Approximate values from a learned model for possibly hypothetical materials (not calculations)

Calculations on amorphous Si25.3Ti8O66.7 with ML-DFT-r2SCAN (remark: a learned potential made the glass) yield a form. energy of -2.94 eV atom⁻¹. With ML-DD-r2SCANH with spin-orbit coupling, we obtain for As2Cd3Se2Th (R3m) a predicted energy band gap of 1.41 eV. With ML-r2SCAN+rVV10 with HSE06 band edges, we obtain for P4/nmm HfSiS(001) on P63/mmc SrIn2P2(0001) (remark: this method failed a lab check) an n-type barrier height of 0.91 eV. Calculations on the Ta(Sb) alloy at 500 K with ML-DFT-r2SCAN yield a grain-boundary segregation free energy ΔG_seg of -0.74 eV.